Estimated by a model fitted to DFT

We ran surrogate r2SCAN+rVV10 on Fm-3m LaMg3(100) on P21212 Pd7Se4(010) and found that its work of separation W_sep is 3.3 J m-2.